Properties predicted by machine learning:

ZnMg4O5 in C2/m
functional: ML-r²SCAN+U
hole mass: 2.05 m_e

LiZr2(PO4)3 (LZP) in #4
functional: ML-r²SCAN
hole mass: 9.3 m_e

CaTi4AlO10 in #62
functional: ML-r²SCAN+U
hole mass: 11.4 m_e

C10H12As4O3 in #4
functional: ML-r²SCAN+rVV10
hole mass: 5.4 m_e